Machine-learning estimates, not calculations

Q: What does ML-estimated HSE06 hybrid DFT give for a pair made of Ba incorporated on the In sublattice and C incorporated on the Ga sublattice in CuAu-I ordered In0.5Ga0.5As [P-4m2] (ordered mixed crystal)?
A: The binding energy (positive if they attract) (between neutral defects) is 1.39 eV.

Task: estimate the ML-predicted HSE06 hybrid DFT result for a pair made of Na incorporated on the Al sublattice and O at an interstitial site in aluminium arsenide.
Answer: binding energy (positive if they attract) (between neutral defects) 0.67 eV

Q: What does ML-estimated HSE06 hybrid DFT give for As on In's site next to C on O's site in bixbyite In2O3 [Ia-3]?
A: The binding energy (positive if they attract) (Fermi level at the host's own trapped hole's level) is -2.42 eV.

Q: What does ML-estimated HSE06 hybrid DFT give for a pair made of B incorporated on the Si sublattice and Ca incorporated on the Ge sublattice in zinc-blende Si0.5Ge0.5 (ordered mixed crystal)?
A: The binding energy (positive if they attract) (B_Si(-1) + Ca_Ge(+1) + h⁺ → B_Si–Ca_Ge(+1)) is 0.96 eV.

Q: What does ML-predicted HSE06 hybrid DFT give for a pair made of Ga incorporated on the Si sublattice and P incorporated on the O sublattice in disilicon dinitride oxide [Cmc21]?
A: The binding energy (positive if they attract) (Ga_Si(+1) + P_O(+2) → Ga_Si–P_O(+3)) is 3.82 eV.

Q: What does estimated HSE06 hybrid DFT give for In on Zr's site next to Li on Zr's site in monoclinic ZrO2 [P21/c]?
A: The binding energy (positive if they attract) (between neutral defects) is 1.03 eV.

Q: What does surrogate HSE06 hybrid DFT give for a pair made of Ga incorporated on the Cd sublattice and N incorporated on the Te sublattice in cadmium(II) telluride?
A: The binding energy (positive if they attract) (Ga_Cd(+1) + N_Te(-1) → Ga_Cd–N_Te(0)) is 0.36 eV.

Q: What does ML-predicted HSE06 hybrid DFT give for a pair made of Be incorporated on the Hf sublattice and Sc incorporated on the Hf sublattice in monoclinic hafnium(IV) oxide [P21/c]?
A: The binding energy (positive if they attract) (Be_Hf(0) + Sc_Hf(-1) → Be_Hf–Sc_Hf(-1)) is 0.6 eV.

Task: estimate the ML-estimated HSE06 hybrid DFT result for a pair made of Y incorporated on the Ge sublattice and vanadium at an interstitial site in hexagonal germanium(IV) oxide.
Answer: binding energy (positive if they attract) (Y_Ge(-1) + vanadium_i(+2) → Y_Ge–vanadium_i(+1)) 2.15 eV

Q: What does surrogate HSE06 hybrid DFT give for a pair made of substitutional Mg and O at an interstitial site in carbon [Fd-3m]?
A: The binding energy (positive if they attract) (Mg_C(-2) + O_i(0) → Mg_C–O_i(-2)) is 1.65 eV.

Q: What does ML-estimated HSE06 hybrid DFT give for a pair made of Se incorporated on the N sublattice and a N vacancy defect in aluminium nitride?
A: The binding energy (positive if they attract) (Se_N(+1) + v_N(0) → Se_N–v_N(+1)) is 0.71 eV.

Q: What does ML-HSE06 hybrid DFT give for a pair made of Mn incorporated on the Cu sublattice and a Cu self-interstitial in cuprite (red copper oxide)?
A: The binding energy (positive if they attract) (Fermi level at the valence band's top) is -0.22 eV.

Task: estimate the ML-estimated HSE06 hybrid DFT result for Cu on Ga's site next to N on O's site in beta-Ga2O3 [C2/m].
Answer: binding energy (positive if they attract) (between neutral defects) 0.99 eV

Task: estimate the ML-estimated HSE06 hybrid DFT result for Be on In's site next to Y on In's site in zinc-blende InP [F-43m].
Answer: binding energy (positive if they attract) (Be_In(-1) + Y_In(0) → Be_In–Y_In(-1)) 0.1 eV

Task: estimate the ML-estimated HSE06 hybrid DFT result for a pair made of C incorporated on the Se sublattice and H at an interstitial site in zinc monoselenide.
Answer: binding energy (positive if they attract) (C_Se(0) + H_i(+1) → C_Se–H_i(+1)) 1.44 eV

Q: What does estimated HSE06 hybrid DFT give for a pair made of Ge incorporated on the C sublattice and Ge incorporated on the Si sublattice in 4H-carborundum?
A: The binding energy (positive if they attract) (Ge_C(0) + Ge_Si(0) → Ge_C–Ge_Si(0)) is -0.1 eV.

Q: What does ML-HSE06 hybrid DFT give for a pair made of C incorporated on the Si sublattice and Te incorporated on the O sublattice in alpha-quartz silicon(IV) oxide [P3221]?
A: The binding energy (positive if they attract) (between neutral defects) is 1.73 eV.

Task: estimate the surrogate HSE06 hybrid DFT result for a pair made of an O vacancy defect and N at an interstitial site in ceria (ceric oxide) [Fm-3m].
Answer: binding energy (positive if they attract) (v_O(+2) + N_i(+3) → v_O–N_i(+5)) 0.06 eV

Task: estimate the ML-predicted HSE06 hybrid DFT result for Al on Ga's site next to Sr on Ga's site in InGaZnO4 [P2/m] (an ordered alloy).
Answer: binding energy (positive if they attract) (Al_Ga(0) + Sr_Ga(-1) → Al_Ga–Sr_Ga(-1)) 0.06 eV

Task: estimate the ML-estimated HSE06 hybrid DFT result for a pair made of Nb incorporated on the Mo sublattice and Cu at an interstitial site in 2H-moly disulfide [P63/mmc].
Answer: binding energy (positive if they attract) (Fermi level at the conduction band's bottom) 0.21 eV

Q: What does surrogate HSE06 hybrid DFT give for a pair made of H at an interstitial site and H at an interstitial site in gallium monoarsenide?
A: The binding energy (positive if they attract) (H_i(-1) + H_i(+1) → H_i–H_i(0)) is 1.89 eV.

Q: What does estimated HSE06 hybrid DFT give for a pair made of Mg incorporated on the Al sublattice and Si incorporated on the O sublattice in alpha-aluminum(III) oxide?
A: The binding energy (positive if they attract) (Fermi level at the conduction band's bottom) is -0.63 eV.

Task: estimate the surrogate HSE06 hybrid DFT result for a pair made of Hf incorporated on the Ga sublattice and P incorporated on the N sublattice in gallium mononitride.
Answer: binding energy (positive if they attract) (between neutral defects) -0.22 eV

Task: estimate the ML-HSE06 hybrid DFT result for a pair made of Ca incorporated on the Zr sublattice and Sb incorporated on the Zr sublattice in ordered Hf0.5Zr0.5O2 [Pc] (ordered mixed crystal).
Answer: binding energy (positive if they attract) (Ca_Zr(-2) + Sb_Zr(-2) → Ca_Zr–Sb_Zr(-4)) -0.36 eV

Q: What does surrogate HSE06 hybrid DFT give for a pair made of Ga incorporated on the Zn sublattice and Cr at an interstitial site in zinc monoxide?
A: The binding energy (positive if they attract) (Fermi level at mid-gap) is -0.76 eV.

Q: What does ML-estimated HSE06 hybrid DFT give for Al on Y's site next to interstitial Na in cubic Y2O3 [Ia-3]?
A: The binding energy (positive if they attract) (Al_Y(+1) + Na_i(+1) → Al_Y–Na_i(+2)) is 0.33 eV.

Task: estimate the estimated HSE06 hybrid DFT result for N on Sb's site next to interstitial Ga in zinc-blende GaSb [F-43m].
Answer: binding energy (positive if they attract) (between neutral defects) 0.97 eV

Task: estimate the estimated HSE06 hybrid DFT result for Be on Ti's site next to interstitial H in rutile TiO2 [P42/mnm].
Answer: binding energy (positive if they attract) (Be_Ti(0) + H_i(+1) → Be_Ti–H_i(+1)) 0.48 eV

Q: What does ML-predicted HSE06 hybrid DFT give for a pair made of C incorporated on the La sublattice and Sr incorporated on the La sublattice in hexagonal lanthanum sesquioxide [P-3m1]?
A: The binding energy (positive if they attract) (C_La(+1) + Sr_La(-1) → C_La–Sr_La(0)) is 0.42 eV.

Task: estimate the ML-estimated HSE06 hybrid DFT result for interstitial C next to interstitial Cl in diamond cubic Si [Fd-3m].
Answer: binding energy (positive if they attract) (between neutral defects) 2.21 eV

Task: estimate the estimated HSE06 hybrid DFT result for P on S's site next to Sn on Zn's site in zinc-blende ZnS [F-43m].
Answer: binding energy (positive if they attract) (between neutral defects) 2.13 eV

Task: estimate the surrogate HSE06 hybrid DFT result for a pair made of substitutional Si and Mn at an interstitial site in germanium.
Answer: binding energy (positive if they attract) (Si_Ge(0) + Mn_i(+1) → Si_Ge–Mn_i(+1)) 0.13 eV